Estimated by a model fitted to DFT

ML-predicted r²SCAN+rVV10 predicts that hexagonal Co(10-11) on orthorhombic Nb5B6(010) has a work per unit area to separate the interface into two free surfaces of 4.59 J m-2. ML-predicted r²SCAN+rVV10 gives Fm-3m Rh(111) on P63/mmc Ru(10-10) a work per unit area to separate the interface into two free surfaces of 5.34 J m-2. ML-predicted r²SCAN+rVV10 gives orthorhombic PtGe2(110) on cubic InP(111)B (remark: this method failed a lab check: work of separation) a work per unit area to separate the interface into two free surfaces of 1.38 J m-2. ML-predicted r²SCAN+rVV10 predicts that cubic SrZrO3(110) on rhombohedral CuAlO2(01-12) has a work per unit area to separate the interface into two free surfaces of 1.6 J m-2. ML-predicted r²SCAN+rVV10 predicts that hexagonal Ti(10-10) on orthorhombic Nb2B3(010) has a work per unit area to separate the interface into two free surfaces of 4.5 J m-2. ML-predicted r²SCAN+rVV10 gives TiSi2(010) (Cmcm) on cubic Mo3Ga(100) a work per unit area to separate the interface into two free surfaces of 4.78 J m-2. ML-predicted r²SCAN+rVV10 gives hexagonal Hf(10-10) on orthorhombic Nb2B3(010) a work per unit area to separate the interface into two free surfaces of 4.4 J m-2. ML-predicted r²SCAN+rVV10 gives cubic ScNi2(111) on cubic CoGa(111) a work per unit area to separate the interface into two free surfaces of 3.96 J m-2. ML-predicted r²SCAN+rVV10 gives orthorhombic PtSi(100) on cubic YN(100) (remark: this method failed a lab check: work of separation) a work per unit area to separate the interface into two free surfaces of 2.48 J m-2. ML-predicted r²SCAN+rVV10 gives cubic SrTe(100) on orthorhombic ScAlN2(110) [wurtzite (10-10)] a work per unit area to separate the interface into two free surfaces of 1.4 J m-2. ML-predicted r²SCAN+rVV10 gives orthorhombic SnS(100) on tetragonal Ca4As2O(101) a work per unit area to separate the interface into two free surfaces of 0.77 J m-2. ML-predicted r²SCAN+rVV10 predicts that trigonal Ti3O(10-10) on hexagonal K3Bi(0001) (remark: this method failed a lab check: work of separation) has a work per unit area to separate the interface into two free surfaces of 1.01 J m-2. ML-predicted r²SCAN+rVV10 predicts that Pmn21 Ag3AsS4(010) on R-3m RbNdSe2(0001) has a work per unit area to separate the interface into two free surfaces of 0.34 J m-2. ML-predicted r²SCAN+rVV10 predicts that the interface between CuAu(101) and rock salt-structured TiC(110) (remark: this method has passed no lab check, and failed one on pairs that react) has a reversible work per unit area to separate the interface into two free surfaces of 3.14 J m-2. ML-predicted r²SCAN+rVV10 predicts that cubic VN(100) on cubic LaRh2(100) has a work per unit area to separate the interface into two free surfaces of 2.38 J m-2. ML-predicted r²SCAN+rVV10 gives hexagonal Tb(0001) on hexagonal Nb5N6(0001) a work per unit area to separate the interface into two free surfaces of 3.62 J m-2.